Surrogate-model predictions

## cubic SrHg(100)/hcp Lu(10-10)
surrogate r²SCAN+rVV10 results
W<sub>sep</sub>: 2.05 J/m^2

## fcc Pd(111)/C15 YNi<sub>2</sub>(100)
surrogate r²SCAN+rVV10 results
W<sub>sep</sub>: 3.93 J/m^2

## orthorhombic NiGe(101)/rock-salt ErAs(100)
surrogate r²SCAN+rVV10 results
W<sub>sep</sub>: 1.87 J/m^2

## cubic Sc<sub>3</sub>InN(100)/cubic InP(110)
surrogate r²SCAN+rVV10 results
remark: this method failed a lab check: work of separation
W<sub>sep</sub>: 1.86 J/m^2

## orthorhombic Ba<sub>2</sub>ZnBi<sub>2</sub>(010)/orthorhombic Y<sub>3</sub>TaO<sub>7</sub>(010)
surrogate r²SCAN+rVV10 results
W<sub>sep</sub>: 0.78 J/m^2

## Fm-3m TaN(100) on R-3m B(01-12)
surrogate r²SCAN+rVV10 results
remark: this method failed a lab check: work of separation
W<sub>sep</sub>: 3.11 J/m^2

## Zr(0001) on TaN(11−20) (ε-TaN structure)
surrogate r²SCAN+rVV10 results
remark: this method has passed no lab check, and failed one on pairs that react
W<sub>sep</sub>: 4.12 J/m^2

## F-43m CuBr(110) on Cc Cu2SiSe3(010)
surrogate r²SCAN+rVV10 results
W<sub>sep</sub>: 0.63 J/m^2

## Fd-3m LiGa(100) on P42/mnm RuO2(110)
surrogate r²SCAN+rVV10 results
W<sub>sep</sub>: 2.77 J/m^2

## cubic Rb<sub>2</sub>S(110)/orthorhombic Bi<sub>2</sub>SiO<sub>5</sub>(100)
surrogate r²SCAN+rVV10 results
W<sub>sep</sub>: 0.85 J/m^2

## pyrite-type PdAs<sub>2</sub>(100)/cubic TiPtSn(100)
surrogate r²SCAN+rVV10 results
remark: this method failed a lab check: work of separation
W<sub>sep</sub>: 2.43 J/m^2

## Pm-3m ThRh3(100) on C2/m SrBi2O4(100)
surrogate r²SCAN+rVV10 results
remark: this method failed a lab check: work of separation
W<sub>sep</sub>: 1.2 J/m^2

## hexagonal AuSn(0001)/rhombohedral Bi<sub>2</sub>Se<sub>3</sub>(0001)
surrogate r²SCAN+rVV10 results
remark: this method failed a lab check: work of separation
W<sub>sep</sub>: 0.62 J/m^2

## trigonal PtSe<sub>2</sub>(0001)/monoclinic TaS<sub>3</sub>(10-1)
surrogate r²SCAN+rVV10 results
W<sub>sep</sub>: 0.25 J/m^2

## P63mc ZnO(10-10) on I41/a BaAu2O4(100)
surrogate r²SCAN+rVV10 results
W<sub>sep</sub>: 1.68 J/m^2

## Ta(110) on a fluorite-structured CdF<sub>2</sub>(110) substrate
surrogate r²SCAN+rVV10 results
remark: this method failed a lab check: a work of adhesion's change between two substrates
W<sub>sep</sub>: 2.68 J/m^2

## tetragonal TaP(103)/tetragonal Hf<sub>3</sub>Si<sub>2</sub>(110)
surrogate r²SCAN+rVV10 results
W<sub>sep</sub>: 3.67 J/m^2

## hexagonal Ru<sub>7</sub>B<sub>3</sub>(10-10)/orthorhombic NiSi(001)
surrogate r²SCAN+rVV10 results
W<sub>sep</sub>: 4.19 J/m^2

## orthorhombic CaAg(010)/tetragonal Ta<sub>2</sub>Ni(101)
surrogate r²SCAN+rVV10 results
W<sub>sep</sub>: 2.34 J/m^2

## orthorhombic Cu<sub>2</sub>GeTe<sub>3</sub>(010)/cubic YZn(111)
surrogate r²SCAN+rVV10 results
W<sub>sep</sub>: 2.45 J/m^2

## tetragonal Nb<sub>5</sub>Te<sub>4</sub>(100)/orthorhombic antiperovskite Sr<sub>3</sub>SiO(100)
surrogate r²SCAN+rVV10 results
remark: this method failed a lab check: work of separation
W<sub>sep</sub>: 0.66 J/m^2

## fcc Pb(100)/TiO<sub>2</sub>(101) (P4<sub>2</sub>/mnm)
surrogate r²SCAN+rVV10 results
remark: this method failed a lab check: work of separation
W<sub>sep</sub>: 0.48 J/m^2

## Na(110) on a spinel-structured MgGa<sub>2</sub>O<sub>4</sub>(001) substrate
surrogate r²SCAN+rVV10 results
remark: this method failed a lab check: a work of adhesion's change between two substrates
W<sub>sep</sub>: 0.61 J/m^2

## orthorhombic YGe(010)/cubic MgPd(110)
surrogate r²SCAN+rVV10 results
W<sub>sep</sub>: 2.13 J/m^2

## I4/mmm NbGa3(001) on Pm-3m FeNi3(110)
surrogate r²SCAN+rVV10 results
W<sub>sep</sub>: 4.11 J/m^2

## bcc W(100)/hexagonal Ti<sub>2</sub>AlC(0001)
surrogate r²SCAN+rVV10 results
W<sub>sep</sub>: 4.81 J/m^2

## Im-3m Fe(110) on I4/mmm Pt2Si(101)
surrogate r²SCAN+rVV10 results
W<sub>sep</sub>: 3.54 J/m^2

## rhombohedral Bi(0001)/cubic LaTe(100)
surrogate r²SCAN+rVV10 results
W<sub>sep</sub>: 0.7 J/m^2

## Cmcm ScGe(010) on Pnma Ni3B(010)
surrogate r²SCAN+rVV10 results
W<sub>sep</sub>: 3.49 J/m^2

## P63/mmc Dy(0001) on P63/mmc VP(10-10)
surrogate r²SCAN+rVV10 results
W<sub>sep</sub>: 3.21 J/m^2

## α-MoGe<sub>2</sub>(001)/D022 NbGa<sub>3</sub>(112)
surrogate r²SCAN+rVV10 results
W<sub>sep</sub>: 2.96 J/m^2

## Pm-3m Ba3SnO(100) on Pm-3m NbIr3(100)
surrogate r²SCAN+rVV10 results
W<sub>sep</sub>: 2.82 J/m^2